Q: What does an ML model of a learned potential give for Si–Y–Mg–O glass (18.5 at.% Si, 15.5 at.% Y, 3 at.% Mg and 63.1 at.% O)?
A: The volumetric mass density is 3.7 g/cc.

Task: estimate the ML model of a learned potential result for amorphous Si56Mg44 oxynitride with 5% N.
Answer: volumetric mass density 2.6 g/cc

Q: What does an ML model of a learned potential give for GeAsSbSe glass (atomic ratio Ge:As:Sb:Se = 35:9:21:35)?
A: The volumetric mass density is 5.0 g/cc.

Q: What does an ML model of a learned potential give for Mg–Si–Ta–O–N glass (20.3 at.% Mg, 16.9 at.% Si, 5.1 at.% Ta, 39.9 at.% O and 17.9 at.% N)?
A: The volumetric mass density is 3.8 g/cc.